Estimates, from a fitted model

ML-estimated bulk modulus [gigapascals]:
Be0.15Cd0.85Te: 44.0
Ba3CuIrO6: 99
Si3F5: 13.5
BaAg2Se2 (#33): 46.4
BaZn3S4: 57
Ta0.0076Ti0.934Nb0.1444Al0.914: 116
K4Fe3H3O8: 44.5
YbMoFe: 109
HgTe4Ga2: 32.2
Li6W6S2O25 (#5): 48.3
Mo0.25Cr0.75C0.97: 296
KGaSiO4 (P63): 57
Sc0.95Zr0.05F3.4: 66
TaPH5NO6: 32.0
Zr3Cu8: 125
RbHfAgS3: 39.3
Ce2Ni3Ge6: 107
RbBSe2: 13.9
LaFe4Y12: 46.7
Pr2Mg3Ge6: 67
Yb3CrSeBrCl9: 26.1
Mg6Cr4Fe2Si3O20: 167
Sm2Ti2Se7: 69
K6Ti3MnO10: 60
Rb5LiMo9O30: 30.8
Nd3Ho2S2I2Cl9: 37.8
C0.5Mo3N0.5Ni2 (P4132): 342
CeN0.2B4.8ClO11: 48.9
BPd3Y: 151
LiV(ZrO3)2: 149
Bi2Cl4O9: 27.0
Sr3Si2W3O16: 92